Rough figures, taken from calculations and perturbed at random.

For the (N_O + Al_Mg) complex in rocksalt MgO, the complex binding energy (Fermi energy at the conduction band edge, positive if bound) at the approximate hybrid DFT (HSE06) level of theory is about 0.96 eV.
With approximate DFT (r2SCAN), the complex binding energy (Mg_C⁻ + S_C⁺ → (Mg_C–S_C)⁰, positive if bound) for the (S_C + Mg_C) complex in cubic diamond (C) is 5.51 eV.
Method: approximate PBE0; property: complex binding energy (V_O⁰ + Hᵢ⁻ → (V_O–Hᵢ)⁻, positive if bound); structure: the (Hᵢ + V_O) complex in α-Al₂O₃; value: about 0.7 eV.
We report the approximate hybrid DFT (HSE06) complex binding energy (Fermi energy at the conduction band edge, positive if bound) for W on Hf's site next to a vacancy of O in HfZrO4 (Pc, an ordered alloy) (remark: some electrons of W_Hf–v_O(-4) may be the host's own; some electrons of W_Hf(-6) may be the host's own; W_Hf(-6) may not be converged; the host may rearrange around W_Hf(-6)) as about 0.53 eV.
The approximate PBE0 functional places the complex binding energy (F_O⁺ + Ti_Hf²⁻ → (F_O–Ti_Hf)⁻, positive if bound) for the (Ti_Hf + F_O) complex in ferroelectric orthorhombic HfO₂ at about 1.0 eV.
This section concerns the (N_Ge + Al_Ge) complex in diamond-cubic Ge (Fd3̄m), whose complex binding energy (Al_Ge⁻ + N_Ge⁻ → (Al_Ge–N_Ge)²⁻, positive if bound) in approximate hybrid DFT (HSE06) is 0.55 eV.
